Calculated results with some random noise added

zircon-type HfSiO4, Si_Hf-Ti_Hf complex
functional: approximate HSE06
binding energy for all-neutral constituents: 0.52 eV

monoclinic HfO2 (P21/c), complex of F on the O site and La at a Hf site
functional: approximate HSE06
binding energy (Fermi level at mid-gap): 0.57 eV

Hf0.5Zr0.5O2 in hafnia's polar orthorhombic form, with Hf and Zr in alternate (001) planes, W_Hf substitutional defect and the C-on-O substitution side by side
functional: approximate HSE06
fixed-charge binding energy for C_O(-2) + W_Hf(+2) → C_O–W_Hf(0): 2.92 eV

beta-Si3N4, Mg_Si-V_N pair
functional: approximate HSE06
binding energy of the neutral pair: 4.75 eV

alpha-GaN, F in place of one N atom paired with Mg at a Ga site
functional: approximate HSE06
Fermi-level-dependent binding energy at mid-gap: 1.29 eV

zinc-blende GaP, nearest-neighbor pair of a V_Ga vacancy and a Si_Ga substitution
functional: approximate HSE06
remark: Si_Ga–v_Ga can rearrange into a lower defect; v_Ga can rearrange into a lower defect
pair binding energy at total charge -2: 0.53 eV

α-quartz SiO2, Cu at an interstitial site next to Mg on the Si sublattice
functional: approximate HSE06
remark: Mg_Si–Cu_i can rearrange into a lower defect; the host may rearrange around Mg_Si(0)
reaction energy gain for Mg_Si(0) + Cu_i(+2) → Mg_Si–Cu_i(+2): 1.62 eV

hexagonal La2O3, nearest-neighbor pair of a H interstitial and Hf replacing a La atom
functional: approximate HSE06
defect-pair binding energy for Hf_La(+1) + H_i(+1) → Hf_La–H_i(+2): 0.59 eV

bulk 2H-WS2, Re in place of one W atom beside substitutional O on the S sublattice
functional: approximate HSE06
remark: the donor level of Re_W is probably too deep
stabilization energy of the pair in O_S(0) + Re_W(0) → O_S–Re_W(0): -0.25 eV

bulk 2H-MoS2, C-on-S substitution paired with the Mo monovacancy at nearest-neighbour distance
functional: approximate HSE06
remark: C_S–v_Mo can rearrange into a lower defect
energy released by the reaction C_S(0) + v_Mo(-1) → C_S–v_Mo(-1): 2.12 eV

wurtzite ZnO, 1NN complex of N at a site normally held by O with In at a site normally held by Zn
functional: approximate HSE06
energy lowering upon pairing, In_Zn(+1) + N_O(0) → In_Zn–N_O(+1): 0.05 eV

bromellite (BeO), F atom occupying an O site next to a vacancy on the Be site
functional: approximate HSE06
binding energy (positive if they attract) (F_O(+1) + v_Be(+1) → F_O–v_Be(+2)): 0.47 eV

4H-SiC (P63mc), Ge on Si's site next to a vacancy of C
functional: approximate HSE06
charge-conserving binding energy for Ge_Si(0) + v_C(+1) → Ge_Si–v_C(+1): 0.05 eV

rhombohedral LaAlO3, Mg on Al's site next to Sr on La's site
functional: approximate HSE06
binding energy (positive if they attract) (Fermi level at the conduction band's bottom): -0.13 eV

bixbyite In2O3, one Mo atom in place of a host In atom paired with the H interstitial at nearest-neighbour distance
functional: approximate HSE06
binding energy (positive if they attract) (Mo_In(+2) + H_i(+1) → Mo_In–H_i(+3)): -0.22 eV

zinc-blende ZnS, Cl on S's site next to a vacancy of S
functional: approximate HSE06
remark: the host may rearrange around Cl_S–v_S(0)
binding energy in the neutral charge state: 0.81 eV

β-Ga2O3, S on O's site next to Ti on Ga's site
functional: approximate HSE06
binding energy associated with S_O(+2) + Ti_Ga(+1) → S_O–Ti_Ga(+3): -1.14 eV

wurtzite AlN, vacancy left by a missing Al atom in the first coordination shell of the H_i defect
functional: approximate HSE06
remark: v_Al can rearrange into a lower defect
binding energy (positive if they attract) (Fermi level at the conduction band's bottom): -0.43 eV

monoclinic ZrO2, Ca-on-Zr substitution and F at an interstitial site side by side
functional: approximate HSE06
remark: Ca_Zr–F_i can rearrange into a lower defect; F_i can rearrange into a lower defect
binding energy (positive if they attract) (Fermi level at mid-gap): 0.36 eV

θ-Al2O3, Hf-on-Al substitution as a nearest neighbour of N at a site normally held by O
functional: approximate HSE06
remark: the host may rearrange around Hf_Al–N_O(+3)
binding energy (positive if they attract) (Fermi level at the valence band's top): -1.8 eV

crystalline InGaZnO4, with Ga and Zn ordered in rows, complex of Sn at an In site and a Zn_Ga substitution
functional: approximate HSE06
binding energy at E_F = mid-gap: 0.41 eV

c-Si, Bi_Si-Sb_Si pair
functional: approximate HSE06
binding energy (positive if they attract) (Bi_Si(0) + Sb_Si(+1) + e⁻ → Bi_Si–Sb_Si(0)): 0.16 eV

bixbyite Y2O3, missing Y atom beside Hf replacing an Y atom
functional: approximate HSE06
remark: the host may rearrange around Hf_Y–v_Y(+1)
binding energy (attraction positive) for Hf_Y(+1) + v_Y(0) → Hf_Y–v_Y(+1): 0.51 eV

diamond, Mg on C's site next to S on C's site
functional: approximate HSE06
complex binding energy, Mg_C(-2) + S_C(0) → Mg_C–S_C(-2): 1.8 eV

cubic GaAs, complex of Se substituting for As and Te in place of one As atom
functional: approximate HSE06
binding energy with the Fermi level at the conduction band's bottom: -0.11 eV